Machine-learning estimates, not calculations

Crystal	Method	Remark	Ideal work of separation [J m⁻²]
cubic ruthenium aluminide (111) covered by cubic HoTl(110)	surrogate r2SCAN+rVV10	-	3.8
Fm-3m HoTe(100) on P42/mnm SnO2(100)	surrogate r2SCAN+rVV10	this method failed a lab check: work of separation	1.9
cubic SrPd₂(110) covered by cubic YPd₃(100)	surrogate r2SCAN+rVV10	-	2.6
trigonal calcium iodide (0001) covered by C40 tantalum digermanide (0001)	surrogate r2SCAN+rVV10	this method failed a lab check: work of separation	0.3
orthorhombic SRO(010) covered by hexagonal tantalum diboride (10-11)	surrogate r2SCAN+rVV10	-	3
Fm-3m TiN(100) on Ibam V6Si5(110)	surrogate r2SCAN+rVV10	-	2.4
Im-3m K(100) on Pm-3m YPt3(100)	surrogate r2SCAN+rVV10	-	1.7
cubic cadmium telluride (100) covered by tetragonal titanium aluminide (001)	surrogate r2SCAN+rVV10	this method failed a lab check: work of separation	2.6
Im-3m K(111) on R-3m MgAl2Se4(0001)	surrogate r2SCAN+rVV10	this method failed a lab check: work of separation	0.3
tetragonal dihafnium silicide (101) covered by hexagonal PtSn(10-10)	surrogate r2SCAN+rVV10	-	2.8
tetragonal Ba₂ZnN₂(110) covered by orthorhombic IrGe(011)	surrogate r2SCAN+rVV10	this method failed a lab check: work of separation	2
tetragonal lead titanate (100) covered by cubic rhodium silicide (110)	surrogate r2SCAN+rVV10	this method failed a lab check: work of separation	1.3
Heusler Co₂MnGe(100) covered by cubic TiIr₃(100)	surrogate r2SCAN+rVV10	-	6.2
tetragonal pentamolybdenum trisilicide (110) covered by hexagonal samarium(0001)	surrogate r2SCAN+rVV10	-	3.4
orthorhombic Rb₂Se₃(010) covered by tetragonal iron platinum (001)	surrogate r2SCAN+rVV10	this method failed a lab check: work of separation	1.9
fcc aluminum(110) covered by hexagonal ruthenium(10-11)	surrogate r2SCAN+rVV10	-	4.9
P42/nmc Nb4O5(201) on Fm-3m Cs2TeBr6(111)	surrogate r2SCAN+rVV10	this method failed a lab check: work of separation	0.9
rhombohedral LaCuO₂(01-12) covered by hexagonal nickel antimonide (10-11)	surrogate r2SCAN+rVV10	this method failed a lab check: work of separation	1.4
orthorhombic CaNb₂O₄(010) covered by orthorhombic Ru₄Si₃(001)	surrogate r2SCAN+rVV10	this method failed a lab check: work of separation	1.4
monoclinic titanium monoxide (001) covered by tetragonal Nb₅Ge₃(101)	surrogate r2SCAN+rVV10	-	2.7
Fd-3m LaPt2(110) on Pnma CaZrO3(100)	surrogate r2SCAN+rVV10	this method failed a lab check: work of separation	1.8
magnesium(0001) coating on potassium bromide (001) (rock salt type)	surrogate r2SCAN+rVV10	this method failed a lab check: a work of adhesion's change between two substrates	0.2
zircon-type gadolinium vanadate (110) covered by orthorhombic Zr₃AlN(001)	surrogate r2SCAN+rVV10	this method failed a lab check: work of separation	2.1
β-PbF₂(110) covered by hexagonal ruthenium(0001)	surrogate r2SCAN+rVV10	this method failed a lab check: work of separation	0.8
tetragonal InGaP₂(112) [zincblende (110)] covered by cubic yttrium monoselenide (100)	surrogate r2SCAN+rVV10	this method failed a lab check: work of separation	1.2
tetragonal bismuth oxyselenide (112) covered by CaFe2O4-type strontium indate (100)	surrogate r2SCAN+rVV10	-	1.5
hexagonal tungsten carbide (11-20) covered by rhombohedral Zr₃O(11-23)	surrogate r2SCAN+rVV10	-	4.6
orthorhombic Ca₃VN₃(010) covered by cubic ScPt₃(111)	surrogate r2SCAN+rVV10	this method failed a lab check: work of separation	1.9
rhombohedral copper indium oxide (01-12) covered by orthorhombic ruthenium diantimonide (010)	surrogate r2SCAN+rVV10	-	1.3
indium monoselenide (0001) (P6₃/mmc) covered by hexagonal ZrNi₃(0001)	surrogate r2SCAN+rVV10	this method failed a lab check: work of separation	1.3
Zr(0001) on LiTaO3(11−20) (lithium niobate structure)	surrogate r2SCAN+rVV10	this method failed a lab check: a work of adhesion's change between two substrates	2.5
I41/amd Mo2N(101) on P42/mnm V8N(100)	surrogate r2SCAN+rVV10	-	5.6